Compound & Space group & Method & n \\
\hline
CaAl2Cl8 & P2/c & ML-r2SCAN+rVV10 and HSE06 & 1.59 \\
Ca$_2$Bi$_2$ClO$_4$F & R3m & ML-r²SCAN & 2.0 \\